rhombohedral AlPt8Ca3 in R3m was studied in ML-r2SCAN meta-GGA, where its binding energy per atom relative to free atoms (SOC included) equals 5.12 eV per atom.
orthorhombic Sn2InY6La3 in Cmcm was studied in ML-r2SCAN meta-GGA, where its binding energy per atom relative to free atoms (SOC included) equals 4.20 eV per atom.
Within ML-r2SCAN meta-GGA, monoclinic CdAlScTeSe3S3 in C2 is found to have a binding energy per atom relative to free atoms (SOC included) of 3.65 eV per atom.
Within ML-r2SCAN meta-GGA, BaCdSe2O7 in Ama2 is found to have a binding energy per atom relative to free atoms (SOC included) of 3.99 eV per atom.
Within ML-r2SCAN+rVV10, monoclinic K3SiTe3 in C2/m is found to have a binding energy per atom relative to free atoms (SOC included) of 2.98 eV per atom.
Rb3Ra2SbSO8 in C2/m was studied in ML-r2SCAN meta-GGA, where its binding energy per atom relative to free atoms (SOC included) equals 4.19 eV per atom.
Within ML-r2SCAN+rVV10, orthorhombic SnZn2SiAs4 in Fdd2 is found to have a binding energy per atom relative to free atoms (SOC included) of 3.19 eV per atom.
Within ML-r2SCAN meta-GGA, tetragonal Ga4AuPd5 in P4/mmm is found to have a binding energy per atom relative to free atoms (SOC included) of 4.08 eV per atom.
monoclinic Ti7Te4Pd12Au in Pm was studied in ML-r2SCAN meta-GGA, where its binding energy per atom relative to free atoms (SOC included) equals 4.46 eV per atom.
rhombohedral Lu9SnSb8Pd6 in R-3 was studied in ML-r2SCAN+rVV10, where its binding energy per atom relative to free atoms (SOC included) equals 4.85 eV per atom.
Within ML-r2SCAN+rVV10, orthorhombic Zn4HgTe4Se in Imm2 is found to have a binding energy per atom relative to free atoms (SOC included) of 2.40 eV per atom.
monoclinic ReLuBi2O6 in Cm was studied in ML-r2SCAN meta-GGA, where its binding energy per atom relative to free atoms (SOC included) equals 5.13 eV per atom.
Within ML-r2SCAN meta-GGA, rhombohedral Bi3Fe3CrO12 in R-3 is found to have a binding energy per atom relative to free atoms (SOC included) of 4.37 eV per atom.
tetragonal OsPdTi4 in P4/mmm was studied in ML-r2SCAN meta-GGA, where its binding energy per atom relative to free atoms (SOC included) equals 5.54 eV per atom.
Within ML-r2SCAN+rVV10, rhombohedral Pr3SbSe3 in R3c is found to have a binding energy per atom relative to free atoms (SOC included) of 5.29 eV per atom.
monoclinic BaCd2Cl6 in C2/m was studied in ML-r2SCAN+rVV10, where its binding energy per atom relative to free atoms (SOC included) equals 3.25 eV per atom.
trigonal ZrTi3C2Sb2 in P3m1 was studied in ML-r2SCAN meta-GGA, where its binding energy per atom relative to free atoms (SOC included) equals 5.77 eV per atom.
monoclinic InCa2TeO6 in C2/c was studied in ML-r2SCAN meta-GGA, where its binding energy per atom relative to free atoms (SOC included) equals 4.67 eV per atom.
cubic NiV6Sb in Pm-3 was studied in ML-r2SCAN meta-GGA, where its binding energy per atom relative to free atoms (SOC included) equals 4.53 eV per atom.
monoclinic HfAg4Sb in C2/m was studied in ML-r2SCAN meta-GGA, where its binding energy per atom relative to free atoms (SOC included) equals 3.38 eV per atom.
Within ML-r2SCAN meta-GGA, orthorhombic SnGaCu6 in Pmm2 is found to have a binding energy per atom relative to free atoms (SOC included) of 3.66 eV per atom.
Within ML-r2SCAN meta-GGA, hexagonal Ga6Zn2RaO12 in P-6 is found to have a binding energy per atom relative to free atoms (SOC included) of 4.71 eV per atom.
FeOCl-type hafnium nitride chloride was studied in ML-r2SCAN+rVV10, where its binding energy per atom relative to free atoms (SOC included) equals 6.33 eV per atom.
tetragonal Zr2SrB3 in I4mm was studied in ML-r2SCAN meta-GGA, where its binding energy per atom relative to free atoms (SOC included) equals 5.79 eV per atom.